Calculated results with some random noise added

F on S's site next to a vacancy of S in 2H-MoS2 (P63/mmc) was studied in approximate HSE06 hybrid DFT (remark: F_S–v_S(+1) has its parts in two layers), where its (0/+) level's depth below the conduction band minimum equals 0.99 eV. The Zr_{Al}-Hf_{Al} complex in wurtzite aluminum nitride (P6_3mc, #186) was studied in approximate HSE06 hybrid DFT, where its (+/2+) level's depth below the conduction band minimum equals 1.89 eV. Within approximate HSE06 hybrid DFT, the H_{i}-V_{Ge} complex in rutile germanium dioxide (P4_2/mnm, #136) (remark: v_Ge–H_i can rearrange into a lower defect) is found to have a (3−/2−) level's depth below the conduction band minimum of 1.53 eV. Within approximate HSE06 hybrid DFT, the O_{i}-Zr_{Hf} complex in monoclinic hafnium oxide (P2_1/c, #14) is found to have a (0/2+) level's depth below the conduction band minimum of 4.45 eV. Within approximate HSE06 hybrid DFT, C on N's site next to P on N's site in wurtzite GaN (P63mc) is found to have a (−/0) level's depth below the conduction band minimum of 2.09 eV. Within approximate HSE06 hybrid DFT, N on O's site next to Sc on Mg's site in MgO (Fm-3m) is found to have a (+/2+) level's depth below the conduction band minimum of 6.36 eV. Within approximate HSE06 hybrid DFT, the V_{C}-V_{C} complex in zinc-blende silicon carbide is found to have a (3+/4+) level's depth below the conduction band minimum of 1.4 eV.